Output of a DFT surrogate for materials that may not exist (not simulated directly):

We ran ML-HSE06 + spin-orbit coupling on AlSb/In0.125Ga0.875As on Si(001) (remark: this method failed a lab check) and found that its ΔEc (In₀.₁₂₅Ga₀.₈₇₅As relative to AlSb) is 0.1 eV.
We ran ML-r2SCAN meta-GGA on the (110) TmCo₂B₂ surface (I4/mmm) and found that its workfunction is 3.7 eV.